Learned estimates of DFT results for possibly hypothetical materials (not simulated directly):

ML-r²SCAN run on orthorhombic NiPtCuSn (Pmmm), (001) surface finished: specific surface energy = 1.41 J m-2